Estimates, from a fitted model

compound | ML-estimated fundamental band gap [eV]
K4 Se4 Sn1 | 2.27
Sn0.04Ge0.96Te2 | 0.35
GaInB2O6 | 5.18
RbZnAsSe2.1S0.9 | 2.05
Sm0.8Nd0.2CuTeS | 1.16
Sr2YbNb0.15Ru0.85O6 | 1.81
CdSe0.75O0.25 | 1.56
Cu2CdGeS0.53Se3.47 | 1.39
Sr3S0.1P0.9O4F3 | 6.63
Ba0.1Ca0.9SO4 | 8.16
Li2 Ni1 S8 Zr3 | 1.22
GaSiAg0.92Li0.08Se4 | 2.61
Ni0.07Ca0.93O (P63mc) | 4.64
CsYCdO3 | 3.75
TiTeO (P4/nmm) | 0.37
Zn0.2Hg0.8Se | 0.40
As2 Re2 Se6 Sn1 | 1.02
As4 In3 K3 Se24 Zn12 | 1.93
Mg0.8H2Cd0.2O2 | 5.49
Rb2BaNi1.2Co0.8C8N8 | 3.95
CsHo0.97Dy0.03MgSe3 | 2.81
Cs1.85Rb0.15MgGe3Se8 | 2.16
I2Sn0.9Te0.1 | 2.02
La0.98Pr0.02NbO4 | 4.38
LiGa0.4Al0.6Cr4S8 | 1.49
Cd3 In1 P3 | 0.93
F11 O3 V5 | 1.71
H1 Se1 Sm1 | 1.98
Nd3MgAg3Se5O8 | 2.30
Ag1 S2 | 1.63
Ag2 Ge1 In2 Te6 | 0.86
Co4 O9 V2 | 2.09